These calculated values have been blurred a little, so none is exact.

Density functional theory with approximate HSE puts the pair binding energy (positive = bound) for EF at midgap for a Cl–H defect pair (Cl_{C}–Hᵢ) in 4H-carborundum at 1.45 eV.
Within the approximate r2SCAN+rVV10 with HSE06 band edges approximation, the VBO (GaP − Sr₂GeSe₄) for a cubic GaP (110)/γ-Sr₂GeSe₄ (100) junction takes the value about 0.93 eV.
The approximate r²SCAN number for the unrelaxed work of separation of a crystalline Ti₃TaN₄ electrode on amorphous HfO₂, with 2 interfacial O atoms per nm² (remark: a learned potential made the glass) is 3.49 J/m^2.
The predicted three-dimensional migration energy for diffusion of Ir-site Si via Ir vacancies in fcc iridium, using approximate r²SCAN, is about 2.0 eV.
If approximate r²SCAN is used for Cl solute in Ni at 750 K, the resulting E_seg,min is about -1.41 eV.
Within the approximate HSE approximation, the metastable E_CBM - E(+/0) for a N–H defect pair (N_{C}–Hᵢ) in 4H-carborundum takes the value about 2.75 eV.
Our approximate r²SCAN estimate of the free energy change per solute atom on segregation from the bulk to grain boundaries for Mg solute in Au at 900 K is -0.50 eV.
In the case of Ge migration by the interstitial mechanism in Y3Al5O12 (Ia-3d, garnet, charge +2), the migration barrier height along [1 1 1̄] from approximate HSE is 1.1 eV.
Next is the PbFI/BiClTe vdW heterojunction, where approximate r2SCAN+rVV10 with HSE06 band edges puts the CBO (PbFI − BiClTe) at about -0.3 eV.
For selenium occupying the nitrogen site at the boundary between the In₀.₂₅Ga₀.₇₅N layer and the underlying GaN(0001) (2.85×10¹⁴/cm²), approximate HSE gives the dopant energy at the interface relative to that in bulk In₀.₂₅Ga₀.₇₅N as -0.1 eV.
For the pair binding energy (positive = bound) for neutral pair from neutral constituents for a Be–Ga defect pair (Be_{Al}–Ga_{Al}) in w-aluminium nitride, the approximate HSE value is -0.17 eV.
Turning to a Σ13(510) grain boundary in Mo with C for its tight atom, the approximate r2SCAN (VASP, on a learned potential's structure, cutoff ev: 450, mesh ang: 32, semicore: True) average segregation energy per defect amounts to -1.60 eV.
Next is Li migration by the interstitial mechanism in BAs (F-43m, zinc-blende, charge +1), where approximate HSE puts the three-dimensional migration energy at about 2.0 eV.
In this work, the free energy change per solute atom on segregation from the bulk to grain boundaries for F solute in Ni at 700 K at the approximate r²SCAN level is about -1.6 eV.
The CBO (In₀.₁₈₇₅Al₀.₄₃₇₅Ga₀.₃₇₅N − In₀.₀₆₂₅Ga₀.₉₃₇₅N) for In0.0625Ga0.9375N/In0.1875Al0.4375Ga0.375N on GaN(10−10), according to approximate HSE06+SOC, is about -0.1 eV.
